Surrogate-model predictions

Pnnm Pd2B(110) on Cmcm LaRh(010) was studied in ML-predicted r²SCAN+rVV10, where its work of separation equals 2.24 J/m².
fcc Au(100)/orthorhombic ThS2(100) was studied in ML-predicted r²SCAN+rVV10 (remark: this method failed a lab check: work of separation), where its work of separation equals 0.89 J/m².
Within ML-predicted r²SCAN+rVV10, orthorhombic YSi(001)/monoclinic MgMoO4(110) (remark: this method failed a lab check: work of separation) is found to have a work of separation of 0.91 J/m².
Within ML-predicted r²SCAN+rVV10, P42/mnm NiF2(100) on P213 RuSi(100) is found to have a work of separation of 1.04 J/m².
Within ML-predicted r²SCAN+rVV10, orthorhombic Pt2Ge3(100)/orthorhombic BaPbO3(110) (remark: this method failed a lab check: work of separation) is found to have a work of separation of 2.25 J/m².
Ir(111) on Si-ended Mo3Si(110) (A15 structure) was studied in ML-predicted r²SCAN+rVV10 (remark: this method has passed no lab check, and failed one on pairs that react), where its work of separation equals 4.87 J/m².
Within ML-predicted r²SCAN+rVV10, Li(110) on Sr2TiO4(001) (K2NiF4 structure) (remark: this method failed a lab check: a work of adhesion's change between two substrates) is found to have a work of separation of 1.04 J/m².
Within ML-predicted r²SCAN+rVV10, hexagonal Nb3S4(11-20)/α-Al(110) is found to have a work of separation of 0.97 J/m².
monoclinic TaS3(10-2)/hexagonal PtSn(10-11) was studied in ML-predicted r²SCAN+rVV10, where its work of separation equals 0.89 J/m².
Within ML-predicted r²SCAN+rVV10, Cr(110) on NiSi2(111) (fluorite structure) (remark: this method has passed no lab check, and failed one on pairs that react) is found to have a work of separation of 3.53 J/m².
Within ML-predicted r²SCAN+rVV10, Pm-3m Fe4N(111) on I4/mmm Sr2TiO4(001) (remark: this method failed a lab check: work of separation) is found to have a work of separation of 1.42 J/m².
tetragonal Ti5Te4(110)/hexagonal YGa2(0001) was studied in ML-predicted r²SCAN+rVV10, where its work of separation equals 1.58 J/m².
kagome CoSn(0001)/cubic Ir(111) was studied in ML-predicted r²SCAN+rVV10, where its work of separation equals 5.28 J/m².
Within ML-predicted r²SCAN+rVV10, tetragonal CoSn2(101)/rhombohedral AgScO2(01-12) (remark: this method failed a lab check: work of separation) is found to have a work of separation of 0.77 J/m².
tetragonal Cr5B3(001)/orthorhombic Sb2S3(100) was studied in ML-predicted r²SCAN+rVV10 (remark: this method failed a lab check: work of separation), where its work of separation equals 3.49 J/m².
Im-3m V(110) on Pm-3n Nb3Pt(111) was studied in ML-predicted r²SCAN+rVV10, where its work of separation equals 4.61 J/m².